These calculated values have been blurred a little, so none is exact

Q: What does approximate HSE06 give for B replacing a C atom next to B in place of one C atom in 4H-SiC?
A: The binding energy at E_F = the valence band's top is 0.65 eV.

Task: estimate the approximate HSE06 result for a complex of an extra Cu atom between lattice sites and a single S atom replacing O at nearest-neighbour separation in monoclinic HfO2 (remark: a level of S_O–Cu_i may be missing).
Answer: binding energy with pair and constituents neutral 0.93 eV

Task: estimate the approximate HSE06 result for N on the O sublattice directly beside Ga substituting for Al in α-Al2O3.
Answer: fixed-charge binding energy (q = 0) 0.05 eV